{"compound": "Ca6Ta2Nb5Hg2", "space_group": "I4/mmm", "method": "ML-r²SCAN+rVV10", "shear modulus of elasticity [GPa]": 24.8}
{"compound": "BaIn2ZrN4", "space_group": "I-42m", "method": "ML-r2SCAN", "shear modulus of elasticity [GPa]": 38.9}
{"compound": "Na3Al2InGe6Te12Se6", "space_group": "P-1", "method": "ML-r²SCAN+rVV10", "shear modulus of elasticity [GPa]": 7.6}
{"compound": "RbLaTi2O6", "space_group": "Pm-3m", "method": "ML-r²SCAN+rVV10", "shear modulus of elasticity [GPa]": 115}
{"compound": "Tl4TiPbO6", "space_group": "C2/c", "method": "ML-r²SCAN+U", "shear modulus of elasticity [GPa]": 11.9}
{"compound": "AgNb2S4", "space_group": "Pmc2_1", "method": "ML-r²SCAN+rVV10", "shear modulus of elasticity [GPa]": 30.1}
{"compound": "WMo35N19", "space_group": "Pma2", "method": "ML-PBEsol", "shear modulus of elasticity [GPa]": 168}
{"compound": "NiVBO4", "space_group": "Imma", "method": "ML-r2SCAN", "shear modulus of elasticity [GPa]": 104}
{"compound": "Sc4InSiC2", "space_group": "P-6m2", "method": "ML-r2SCAN", "shear modulus of elasticity [GPa]": 67}
{"compound": "La3CuCo2O9", "space_group": "P-3c1", "method": "ML-r²SCAN+U", "shear modulus of elasticity [GPa]": 84}
{"compound": "Sr2MnSi2O7I", "space_group": "P4bm", "method": "ML-HSE06", "shear modulus of elasticity [GPa]": 47.1}
{"compound": "Hf3IrGa3Si2", "space_group": "P-62m", "method": "ML-r2SCAN", "shear modulus of elasticity [GPa]": 54}
{"compound": "Mn2Pd3", "space_group": "C2/m", "method": "ML-r2SCAN", "shear modulus of elasticity [GPa]": 61}
{"compound": "Ba2NiPdN", "space_group": "P4/mmm", "method": "ML-r2SCAN", "shear modulus of elasticity [GPa]": 28.9}
{"compound": "Li3Hg2Bi3S3Br10", "space_group": "C2", "method": "ML-r²SCAN+rVV10", "shear modulus of elasticity [GPa]": 10.0}
{"compound": "C14H30N2O14", "space_group": "P-1", "method": "ML-r2SCAN", "shear modulus of elasticity [GPa]": 8.8}